Surrogate-model predictions for possibly hypothetical materials

Tl3FeCr3Si2 (thallium iron chromium silicide) (P-62m, hexagonal) was studied in ML-DFT-r2SCAN, where its R(450 nm) equals 52.4 %.
Within ML-DFT-r2SCAN, Sr2Ru2V2N (strontium ruthenium vanadium nitride) (P-3m1, trigonal) is found to have a R(450 nm) of 51.5 %.
Ca2VZnN (calcium vanadium zinc nitride) (P4/mmm, tetragonal) was studied in ML-DFT-r2SCAN, where its R(450 nm) equals 47.1 %.
Within ML-DFT-r2SCAN, VHfY2N4 (vanadium hafnium yttrium nitride) (P2/m, monoclinic) is found to have a R(450 nm) of 22.6 %.
Within ML-DFT-r2SCAN, Sc2TiRh4Si4 (scandium titanium rhodium silicide) (Immm, orthorhombic) is found to have a R(450 nm) of 49.6 %.
BaPdAlGe (barium palladium aluminum germanide) (R3m, rhombohedral) was studied in ML-DFT-r2SCAN, where its R(450 nm) equals 35.6 %.
Al4MgCu12 (Im-3m) was studied in ML-DFT-r2SCAN, where its R(450 nm) equals 56.2 %.
Within ML-DFT-r2SCAN, Ac2La6B9Pd3F4 (P-6m2, hexagonal) is found to have a R(450 nm) of 40.4 %.
VZrSi2As2 (P4mm, tetragonal) was studied in ML-DFT-r2SCAN, where its R(450 nm) equals 52.3 %.
Within ML-DFT-r2SCAN, Ti7Al3 (C2/m) is found to have a R(450 nm) of 53.7 %.
Within ML-DFT-r2SCAN, MoPd3 intermetallic (I4/mmm, tetragonal) is found to have a R(450 nm) of 67.1 %.
Ti2CoIr9 intermetallic (Cmmm, orthorhombic) was studied in ML-DFT-r2SCAN, where its R(450 nm) equals 64.8 %.
Within ML-DFT-r2SCAN, BiAg7CuZn2Lu (P-3m1, trigonal) is found to have a R(450 nm) of 63.5 %.
Within ML-DFT-r2SCAN, Cu4Ba2As3P (P-4m2, tetragonal) is found to have a R(450 nm) of 35.6 %.
SrAl3Ge3 (strontium aluminum germanide) (R-3, rhombohedral) was studied in ML-DFT-r2SCAN, where its R(450 nm) equals 42.5 %.
Pt2Sn3Al6Mg2Ca4 (P1, triclinic) was studied in ML-DFT-r2SCAN, where its R(450 nm) equals 55.2 %.
Within ML-DFT-r2SCAN, Zr4Fe4Sn7 (I4/mmm) is found to have a R(450 nm) of 46.9 %.
CaY2Au4In intermetallic (R-3m, rhombohedral) was studied in ML-DFT-r2SCAN, where its R(450 nm) equals 51.3 %.
Within ML-DFT-r2SCAN, ScNiAs (scandium nickel arsenide) (P-62m, hexagonal) is found to have a R(450 nm) of 45.1 %.
Within ML-DFT-r2SCAN, V12Bi3Sb (vanadium bismuth antimonide) (Pmmm, orthorhombic) is found to have a R(450 nm) of 58.4 %.
YbAu2GaGe (ytterbium gold gallium germanide) (P4/nmm, tetragonal) was studied in ML-DFT-r2SCAN, where its R(450 nm) equals 49.3 %.
AgIn3Al intermetallic (C2/m, monoclinic) was studied in ML-DFT-r2SCAN, where its R(450 nm) equals 83.9 %.
Within ML-DFT-r2SCAN, Mn2RhAl3 intermetallic (P4/mmm, tetragonal) is found to have a R(450 nm) of 46.5 %.
Within ML-DFT-r2SCAN, Na6ReP2Ru4W3 (P-1, triclinic) is found to have a R(450 nm) of 46.9 %.